crystal	symmetry	functional	universal elastic anisotropy index
cubic Mg$_{4}$Cu$_{3}$O$_{6}$Se	Im$\bar{3}$m	ML-DFT (r2SCAN)	0.163
orthorhombic Tm$_{2}$ReC$_{2}$	Pnma	ML-DFT (r2SCAN)	0.29
tetragonal Ba$_{15}$Zn$_{8}$Cd$_{9}$Ag$_{6}$As$_{3}$	P$\bar{4}$2m	ML-DFT (r2SCAN)	0.237
LiBC	R3m	ML-DFT (r2SCAN)	4.5
rhombohedral Ti$_{3}$RuO$_{6}$	R$\bar{3}$	ML-DFT (r2SCAN)	0.245
tetragonal La$_{5}$Cu$_{3}$	P4/mmm	ML-DFT (r2SCAN)	0.168
hexagonal AlGe$_{4}$PdRu$_{6}$Pt	P$\bar{6}$2m	ML-DFT (r2SCAN)	0.36
tetragonal CaNiBrP	P4/nmm	ML-DFT (r2SCAN)	1.96
tetragonal LiMnScS$_{3}$	P4$_{3}$22	ML-DFT (r2SCAN)	0.226
cubic Li$_{12}$Mg$_{3}$Sn$_{4}$	I$\bar{4}$3d	ML-DFT (r2SCAN)	0.205
cubic Ni$_{2}$YGe	F$\bar{4}$3m	ML-DFT (r2SCAN)	2.04
monoclinic Zr$_{2}$Sc$_{3}$Zn$_{18}$Cu$_{3}$	C2/m	ML-DFT (r2SCAN)	0.232
tetragonal TiAl$_{2}$Ga$_{2}$Cu$_{10}$	P4/m	ML-DFT (r2SCAN)	3.9
LiRh2Zn6	Amm2	ML-DFT (r2SCAN)	1.48
rhombohedral Ti$_{32}$BiP$_{7}$S$_{40}$	R$\bar{3}$m	ML-DFT (r2SCAN)	0.44
triclinic Sr$_{3}$ZrO$_{5}$	P1	ML-DFT (r2SCAN)	0.249